Surrogate-model predictions for known or invented materials.

Task: estimate the ML-r²SCAN with hybrid band edges result for a-La$_{0.7}$B$_{0.3}$O$_{1.09}$N$_{0.27}$ in contact with Si (remark: a learned potential made the glass; this method failed a lab check).
Answer: CBO (La$_{0.7}$B$_{0.3}$O$_{1.09}$N$_{0.27}$ minus Si) 1.7 eV

Task: estimate the ML-r²SCAN+rVV10 result for Zn (0001) bonded to Fe2P-type Pd$_{2}$Si (0001) (remark: this method failed a lab check).
Answer: work of separation (WoS) 2.1 J/m2

Q: What does ML-r²SCAN+rVV10 give for Si$_{0.56}$Ti$_{0.23}$Ca$_{0.21}$O$_{1.79}$ glass (remark: a learned potential made the glass)?
A: The Young modulus is 72 GPa.

Task: estimate the ML-r2SCAN meta-GGA result for Ta$_{0.66}$In$_{0.3}$P$_{0.04}$O$_{2.2}$ glass (remark: a learned potential made the glass).
Answer: static relative permittivity 17

Task: estimate the ML-r2SCAN meta-GGA result for Sn$_{2}$V$_{3}$Rh (R-3m).
Answer: Drude plasma frequency 2.5 eV

Q: What does ML-r²SCAN+rVV10 give for amorphous B52Si39Ti9 oxide (remark: a learned potential made the glass)?
A: The Young modulus is 39 GPa.

Task: estimate the ML-r²SCAN with HSE06 band edges result for a $\mathrm{N_{S}}$ center in magnesium sulfide (R3m) (remark: further charges may be stable).
Answer: ε(-/0) − E$_{v}$ 1.4 eV

Q: What does ML-r²SCAN+rVV10 with HSE06 band edges give for Pt on S's site in RbKS (Pnma) (remark: further charges may be stable)?
A: The ε(0/+) − E$_{v}$ is 1.1 eV.